Estimated by a model fitted to DFT

Compound; Theory; Remark; Result
film of Zr2Si(101) [I4/mcm] on ZnSe2(110) [Pa-3]; ML-r2SCAN+rVV10; this method failed a lab check: work of separation; ideal work of separation (W_sep) 3 J m-2
film of W(110) [Im-3m] on NiO(100) [Fm-3m]; ML-r2SCAN+rVV10; this method failed a lab check: work of separation; ideal work of separation (W_sep) 1.3 J m-2
P63/mmc Be(0001) on Fm-3m K2PdCl6(111); ML-r2SCAN+rVV10; this method failed a lab check: work of separation; ideal work of separation (W_sep) 0.7 J m-2
interface between Os(0001) and fluorite-type BaF2(110); ML-r2SCAN+rVV10; this method failed a lab check: a work of adhesion's change between two substrates; separation work 0.5 J m-2
I4/mcm Ni2B(101) on Pm-3m SmRh(100); ML-r2SCAN+rVV10; -; ideal work of separation (W_sep) 4.1 J m-2
film of ErMg(110) [Pm-3m] on Ge2Sb2Te5(0001) [P-3m1]; ML-r2SCAN+rVV10; this method failed a lab check: work of separation; ideal work of separation (W_sep) 2.1 J m-2
Cmcm YGe(001) on P42/mnm TaO2(110); ML-r2SCAN+rVV10; -; ideal work of separation (W_sep) 1.7 J m-2
film of TaAs2(20-1) [C2/m] on TbHg(100) [Pm-3m]; ML-r2SCAN+rVV10; -; ideal work of separation (W_sep) 2.9 J m-2
film of WC(10-10) [P-6m2] on V3B4(001) [Immm]; ML-r2SCAN+rVV10; -; ideal work of separation (W_sep) 6.7 J m-2
film of La2BiO2(101) [I4/mmm] on ZnS(110) [F-43m]; ML-r2SCAN+rVV10; this method failed a lab check: work of separation; ideal work of separation (W_sep) 0.7 J m-2
film of ScSb(100) [Fm-3m] on ScAs(100) [Fm-3m]; ML-r2SCAN+rVV10; -; ideal work of separation (W_sep) 0.6 J m-2
interface between K(110) and HfO2(−111) (baddeleyite type); ML-r2SCAN+rVV10; this method failed a lab check: a work of adhesion's change between two substrates; separation work 0.6 J m-2